These calculated values have been blurred a little, so none is exact

Formula	Space group	Case	Functional	Remark	Result
wurtzite GaN	-	arsenic on the nitrogen site next to a Fe_Ga substitution	approximate HSE06	-	binding energy (Fermi level at the conduction band's bottom) 0.17 eV
monoclinic HfO2	P21/c	complex of Lu in place of one Hf atom and substitutional Zr on the Hf sublattice	approximate HSE06	-	complex binding energy for total charge 0 0.39 eV
4H-SiC	P63mc	B-on-C substitution and Be occupying one Si site on neighbouring sites	approximate HSE06	B_C–Be_Si(+3) can rearrange into a lower defect; B_C–Be_Si(+2) can rearrange into a lower defect; B_C–Be_Si(+2) has rearranged away from the named sites; B_C–Be_Si can rearrange into a lower defect	transition level below conduction band (+3/+2) 3.09 eV
alpha-Al2O3	-	complex of substitutional Ca on the Al site and an empty Al lattice site at nearest-neighbour separation	approximate HSE06	Ca_Al–v_Al(+1) can rearrange into a lower defect; a lower state of Ca_Al–v_Al(+1) may be missing; Ca_Al–v_Al can rearrange into a lower defect; the host may rearrange around v_Al(+1); v_Al can rearrange into a lower defect	pair binding energy (Ca_Al(0) + v_Al(+1) → Ca_Al–v_Al(+1)) 1.35 eV
2H-AlN	-	substitutional yttrium on the aluminum sublattice paired with zinc substituting for aluminum	approximate HSE06	-	binding energy with pair and constituents neutral 0.66 eV
β-Ga2O3	-	complex of substitutional Li on the Ga sublattice and Li in place of one Ga atom	approximate HSE06	-	binding energy (positive if they attract) (Li_Ga(0) + Li_Ga(0) → Li_Ga–Li_Ga(0)) 2.51 eV
bulk hexagonal BN	-	one Mg atom in place of a host B atom in the first coordination shell of one Mg atom in place of a host B atom	approximate HSE06	Mg_B–Mg_B(+2) can rearrange into a lower defect; the host may rearrange around Mg_B–Mg_B(+2); the host may rearrange around Mg_B–Mg_B(+1); Mg_B–Mg_B can rearrange into a lower defect	thermodynamic +2/+1 level above the valence band -0.08 eV
C	Fd-3m	complex of substitutional As on the C sublattice and Si substituting for C	approximate HSE06	-	complex binding energy with E_F at the conduction band's bottom -0.48 eV
Sc2O3	-	Hf interstitial, q = +4, bixbyite	approximate r2SCAN	In r2SCAN another form that isn't compact lies up to 0.1 eV below the one that the barrier counts from	energy barrier for diffusion (excluding formation) (in all three dimensions) 2.91 eV
rutile TiO2	-	La(i)(+3)	approximate r2SCAN	The r2SCAN search in the smaller supercell gave a path whose top lies 0.3 eV above this path's highest saddle in that same cell; r2SCAN's barrier changed by -0.38 eV from the smaller supercell to the larger, so it may not be converged in the cell's size; In r2SCAN a form with the displaced host atom further from the guest, or the host further rearranged, lies up to 0.7 eV below the lowest compact form	energy barrier for diffusion (excluding formation) (in all three dimensions) 1.44 eV
zinc-blende ZnSe	-	V_Zn-H_i pair	approximate HSE06	the host may rearrange around v_Zn–H_i(+1); the host may rearrange around v_Zn(+1)	pair binding energy for a Fermi level at the valence band's top 1.01 eV
bixbyite Y2O3	-	Ca replacing an Y atom paired with a missing Y atom	approximate HSE06	Ca_Y–v_Y(+2) can rearrange into a lower defect; the host may rearrange around Ca_Y–v_Y(+2); the host may rearrange around Ca_Y(+1); the host may rearrange around v_Y(+2); a lower state of v_Y(+2) may be missing	equilibrium binding energy at the host's own trapped hole's level 0.14 eV
HfZrO4	Pc	nearest-neighbor pair of Ta on the Hf site and Al substituting for Zr, an ordered alloy	approximate HSE06	-	binding energy of the +1 complex 0.65 eV
monoclinic ZrO2	-	one Cl atom in place of a host O atom next to one Y atom in place of a host Zr atom	approximate HSE06	-	binding energy (positive if they attract) (between neutral defects) 5.03 eV
silicon	-	single F interstitial immediately neighbouring the Sb-on-Si substitution	approximate HSE06	-	energy of the +2/0 transition above the valence band top -0.32 eV
β-Si3N4	-	O replacing a N atom paired with the N vacancy	approximate HSE06	-	reaction energy gain for O_N(+1) + v_N(+1) → O_N–v_N(+2) 0.05 eV
zinc-blende SiGe	F-43m	one B atom in place of a host Ge atom paired with a vacancy on the Si sublattice at nearest-neighbour distance, an ordered alloy	approximate HSE06	at or just beyond a band edge in HSE06	transition level above valence band (-2/-3) 1.08 eV
hexagonal La2O3	-	Pd atom at an interstitial site carrying total charge 0	approximate HSE06	-	migration barrier (within the (0 0 1) plane) 0.21 eV
ZB GaAs	-	C in place of one As atom next to In at a Ga site	approximate HSE06	-	binding energy (positive if they attract) (C_As(-1) + In_Ga(0) → C_As–In_Ga(-1)) 0.08 eV
In2O3	Ia-3	vacancy-mediated Be_In (V_In partner), q = -4, bixbyite	approximate r2SCAN	The guest and the vacancy have formal charges of one sign, so they may repel, and be kept together only by the definition	diffusion barrier (in all three dimensions) 2.18 eV
α-quartz SiO2	P3221	Ge_Si-V_Si pair	approximate HSE06	Ge_Si–v_Si(-1) may not be converged; Ge_Si–v_Si(-2) can rearrange into a lower defect; Ge_Si–v_Si(-2) may not be converged; Ge_Si–v_Si can rearrange into a lower defect	energy of the -1/-2 transition above the valence band top 4.31 eV